Note: every value here is a machine-learned estimate of the named method's result; none was calculated or measured. Some random noise has been added.

Within the ML-estimated r²SCAN approximation, the separation energy per unit area (after relaxation, impurity kept on the side that minimizes the energy) for Ta(110) bonded to WSi2(101) with Cr at a dose of 7.4e14 cm^-2 in between (remark: not checked against measurements) takes the value 3.9 J/m^2.
Using ML-estimated HSE06, we find that the binding energy (positive if they attract) (between neutral defects) for silicon-site magnesium neighboring germanium-site yttrium in zinc-blende SiGe (ordered alloy phase) is 2.52 eV.
Estimated binding energy for single-layer WS2 containing an empty W lattice site and Co occupying one W site as nearest neighbours (remark: all defects neutral) (ML-estimated HSE06): 0.7 eV.
For reference, the ML-estimated HSE06 binding energy (positive if they attract) (between neutral defects) for the O-Sb pair (O_i–Sb_O) in bromellite (BeO) is 4.15 eV.
In ML-estimated r²SCAN, the work of separation associated with the interface between In(101) and TiSi-terminated Ti5Si3(0001) containing an amount of Zr equivalent to 0.56 ML (remark: not checked against measurements) is 2.6 J/m^2.
In the case of Ru on Si's site next to S on Si's site in diamond cubic Si (Fd-3m), the binding energy Eb (neutral defects, positive if bound) from ML-estimated HSE06 is 2.35 eV.
Modelling Mn on the Ge site paired with an interstitial vanadium atom in zinc-blende Si0.5Ge0.5 (ordered alloy) with ML-estimated HSE06, one finds that the E_bind (> 0 is attractive) for neutral defects is about 2.8 eV.
Question: For Cd on Hf's site next to F on O's site in monoclinic HfO2 (P21/c), what is the pair binding energy (neutral defects, positive if bound) in ML-estimated HSE06? Answer: 5.08 eV.
[ML-estimated HSE06] The binding energy (positive if they attract) (between neutral defects) for an Au–B defect pair (Au_Ge–B_Ge) in diamond-cubic germanium is 0.2 eV.
The short answer is that the ML-estimated HSE06 vacancy-dopant cluster binding energy (amount by which the neutral cluster lies below all its isolated neutral parts) for the Al2Ga2V complex in diamond cubic Si (Fd-3m) is 5.1 eV.
What does ML-estimated r2SCAN+rVV10 give for the film-substrate work of separation (including relaxation, with the impurity remaining on the surface where it is more stable) of Si2N2O(110) covered first with 6.9 atoms/nm² of Cl and then with Pt(001) (remark: this method failed its lab check)? 0.6 J/m^2.
If you need the relaxed separation work (lower of the values for leaving the impurity on the film or on the substrate) for the interface between Au(111) and MoN-terminated MoN(11-20) containing H at 5.4 atoms per nm² (remark: this method has passed no lab check, and failed one on pairs that react), ML-estimated r2SCAN+rVV10 gives about 1.6 J/m^2.
Going by ML-estimated HSE06, the pairwise binding energy for the first-neighbour pair formed by the Cl adatom and the Ni_Mo substitutional defect in single-layer MoSe2 (remark: all defects neutral) should be 1.77 eV.
